LiNi3As2 in C2/m
functional: ML-r2SCAN
formation energy: -0.41 eV atom⁻¹

Ag2MoGa in Fm-3m, no. 225
functional: ML-r2SCAN
formation energy: 0.25 eV atom⁻¹

ZnCoSn4 in I4/m, no. 87
functional: ML-r2SCAN
formation energy: 0.14 eV atom⁻¹

MnAs2Se4 in C2/m, no. 12
functional: ML-r2SCAN+rVV10
formation energy: -0.32 eV atom⁻¹

MgGe2 in Cmcm
functional: ML-r2SCAN
formation energy: 0.03 eV atom⁻¹

Sc8CoSn2 in Immm, no. 71
functional: ML-r2SCAN
formation energy: -0.36 eV atom⁻¹

Sc2Re2C3Cl2 in P-3m1, no. 164
functional: ML-r2SCAN
formation energy: -0.93 eV atom⁻¹

Y3CuIn3Ge2 in P-62m, no. 189
functional: ML-r2SCAN
formation energy: -0.65 eV atom⁻¹